| Formula | Symmetry | Theory | Remark | Result |
|---|---|---|---|---|
| hexagonal SiAgAsO | P63mc | ML-r2SCAN+rVV10 | - | K0 73 GPa |
| rhombohedral CdC2S2O6F6 | R-3 | ML-HSE06+D3 | - | formation energy from the elements -1.52 eV/atom |
| Bi (0001)–ZrO2 (101) (tetragonal zirconia type) interface | - | ML-r2SCAN+rVV10 with HSE06 band edges | - | n-type Schottky barrier 1.68 eV |
| amorphous SiO2/HfO2 with an oxide layer of 50% In and 50% Ta | - | ML-DFT-r2SCAN | a learned potential made the glass; this method failed a lab check; the HfO2 is largely crystalline | ΔVt -0.124 V |